None of the values below was calculated or measured; each is a machine-learned estimate of what the named method would yield. Some random noise has been added.

With exchange and correlation described by ML-predicted r2SCAN, the relaxed separation energy per unit area for Re(0001) on CrB-type VB(111) with B at a dose of 6.7e14 cm^-2 where the two meet (remark: not checked against measurements) is 5.2 J/m2.
With the ML-predicted r2SCAN functional, the film-substrate work of separation (including relaxation, with the impurity remaining on the surface where it is more stable) for HfO2(101) (tetragonal zirconia structure) covered first with 8.9 atoms/nm² of Al and then with Os(0001) (remark: not checked against measurements) works out to 1.5 J/m².
Question: For the Sb(0001)/ruthenium diboride-type RuB2(110) junction incorporating C at a coverage of 1.88 ML (remark: this method has passed no lab check, and failed one on pairs that react), what is the relaxed interfacial work of separation in ML-predicted r2SCAN+rVV10? Answer: 0.4 J/m².
Property: relaxed work of separation; system: the Hf(0001)-on-HfO2(111) (baddeleyite structure) interface carrying 8.2e14 atoms/cm² of B (remark: not checked against measurements); ML-predicted r2SCAN value: 1.3 J/m2.
The relaxed work of separation for the Rh(001)/SiC(10-10) (4H structure) interface after the addition of 2.2 atoms/nm² of N (remark: this method failed its lab check), according to ML-predicted r2SCAN+rVV10, is 3.9 J/m2.
Checked the ML-predicted r2SCAN separation energy per unit area (after relaxation, impurity kept on the side that minimizes the energy) for the Mo(110)/Mo-ended Mo2B(001) (CuAl2 structure) interface with 6.5e14 atoms/cm² of N (remark: not checked against measurements) and got 4.1 J/m².
Our ML-predicted r2SCAN+rVV10 estimate of the work of separation (relaxed, with the impurity staying on whichever surface gives the lower energy) for the Co(0001)/spinel-type MgGa2O4(001) boundary decorated with H at 1/4 monolayer coverage (remark: this method failed a lab check: a work of adhesion's change between two substrates) is 0.7 J/m².
Density functional theory with ML-predicted r2SCAN puts the relaxed work of separation (cost per unit area of detaching the film, with the impurity on the more favourable face) for the Pt(111)/ZrO2(001) (tetragonal zirconia structure) junction incorporating H at 2/3 monolayer coverage (remark: not checked against measurements) at 0.06 J/m2.
